Surrogate-model predictions

At the estimated HSE06 level, Hf on Si's site next to Re on Si's site in alpha-quartz SiO2 (P3221) (remark: shallow levels aren't counted) shows a (+/0) level relative to the valence band maximum of 4.21 eV.

According to surrogate HSE06, the Y–Co complex (Y$_{Hf}$–Co$_{i}$) in monoclinic HfO$_2$ (remark: shallow levels aren't counted) has a (-/2-) level relative to the valence band maximum of 5.3 eV.

At the estimated HSE06 level, Au on Si's site next to Sn on Si's site in diamond cubic Si (Fd-3m) (remark: shallow levels aren't counted) shows a (0/-) level relative to the valence band maximum of 0.67 eV.

According to surrogate HSE06, the La–Mn complex (La$_{Hf}$–Mn$_{Hf}$) in ordered Hf$_{0.5}$Zr$_{0.5}$O$_2$ (Pc) (an ordered alloy) (remark: shallow levels aren't counted) has a (2-/3-) level relative to the valence band maximum of 3.07 eV.

According to surrogate HSE06, the C–vacancy complex (C$_{Al}$–v$_{N}$) in AlN (remark: shallow levels aren't counted) has a (4+/2+) level relative to the valence band maximum of 0.75 eV.

According to estimated HSE06, the Y–Fe complex (Y$_{Ga}$–Fe$_{i}$) in GaAs (remark: shallow levels aren't counted) has a (+/0) level relative to the valence band maximum of 0.76 eV.

According to ML-predicted HSE06, As on Ti's site next to I on O's site in rutile TiO2 (P42/mnm) (remark: shallow levels aren't counted) has a (2+/0) level relative to the valence band maximum of 2.72 eV.

According to surrogate HSE06, the As–Si complex (As$_{In}$–Si$_{In}$) in c-In$_2$O$_3$ (remark: shallow levels aren't counted) has a (3+/+) level relative to the valence band maximum of 2.06 eV.

According to ML-HSE06, B on Zr's site next to Ga on Zr's site in monoclinic ZrO2 (P21/c) (remark: shallow levels aren't counted) has a (2-/4-) level relative to the valence band maximum of 5.2 eV.

At the surrogate HSE06 level, the Ge–N complex (Ge$_{Al}$–N$_{i}$) in θ-Al$_2$O$_3$ (remark: shallow levels aren't counted) shows a (+/0) level relative to the valence band maximum of 2.13 eV.

According to surrogate HSE06, the Ge–Na complex (Ge$_{Si}$–Na$_{Si}$) in beta-Si$_3$N$_4$ (remark: shallow levels aren't counted) has a (0/-) level relative to the valence band maximum of 1.03 eV.

According to ML-HSE06, the As–O complex (As$_{Ga}$–O$_{N}$) in GaN (remark: shallow levels aren't counted) has a (3+/+) level relative to the valence band maximum of 1.29 eV.

At the ML-HSE06 level, the C–Fe complex (C$_{Ga}$–Fe$_{Ga}$) in monoclinic Ga$_2$O$_3$ (remark: shallow levels aren't counted) shows a (+/0) level relative to the valence band maximum of 3.18 eV.

According to estimated HSE06, P on S's site next to interstitial F in 2H-MoS2 (P63/mmc) (remark: shallow levels aren't counted) has a (-/2-) level relative to the valence band maximum of 0.43 eV.

According to ML-estimated HSE06, F on S's site next to N on S's site in zinc-blende ZnS (F-43m) (remark: shallow levels aren't counted) has a (0/2-) level relative to the valence band maximum of 3.14 eV.

At the ML-predicted HSE06 level, the F–Fe complex (F$_{i}$–Fe$_{i}$) in zinc-blende Si$_{0.5}$Ge$_{0.5}$ (an ordered alloy) (remark: shallow levels aren't counted) shows a (+/0) level relative to the valence band maximum of 0.05 eV.

At the ML-HSE06 level, La on Zn's site next to a vacancy of Zn in wurtzite ZnO (P63mc) (remark: shallow levels aren't counted) shows a (+/0) level relative to the valence band maximum of 0.44 eV.

According to ML-HSE06, the Cu–N complex (Cu$_{i}$–N$_{i}$) in bromellite (BeO) (remark: shallow levels aren't counted) has a (3+/2+) level relative to the valence band maximum of 0.71 eV.

According to ML-HSE06, the Ge–Mg complex (Ge$_{Sr}$–Mg$_{Ti}$) in tetragonal SrTiO$_3$ (remark: shallow levels aren't counted) has a (2+/0) level relative to the valence band maximum of 0.76 eV.

According to surrogate HSE06, Ag on Mg's site next to Sn on Mg's site in MgO (Fm-3m) (remark: shallow levels aren't counted) has a (+/-) level relative to the valence band maximum of 4.93 eV.

According to surrogate HSE06, the Li–Ni complex (Li$_{Ga}$–Ni$_{i}$) in GaP (remark: shallow levels aren't counted) has a (0/-) level relative to the valence band maximum of 0.91 eV.

At the ML-HSE06 level, Lu on W's site next to Sb on W's site in 2H-WSe2 (P63/mmc) (remark: shallow levels aren't counted) shows a (2-/3-) level relative to the valence band maximum of 1.09 eV.

At the ML-HSE06 level, B on C's site next to O on Si's site in 4H-SiC (P63mc) (remark: shallow levels aren't counted) shows a (0/-) level relative to the valence band maximum of 1.99 eV.

At the ML-estimated HSE06 level, the B–Cl complex (B$_{Si}$–Cl$_{i}$) in Si$_2$N$_2$O (Cmc2$_1$) (remark: shallow levels aren't counted) shows a (+/0) level relative to the valence band maximum of 0.39 eV.